# ML estimates for known or invented materials (not simulated directly)

At the ML-DFT-r2SCAN level, Au2 Cu3 (P-3m1, trigonal) shows a predicted band gap of 0.00 eV.
At the ML-DFT-r2SCAN level, Fe4 Ga2 Y3 (C2/m, monoclinic) shows a predicted band gap of 0.00 eV.
At the ML-DFT-r2SCAN level, B2 Bi2 Ge3 Rh6 (P-62m, hexagonal) shows a predicted band gap of 0.00 eV.
At the ML-DFT-r2SCAN level, Hf11Ta11Nb2C16 (Pmm2) shows a predicted band gap of 0.00 eV.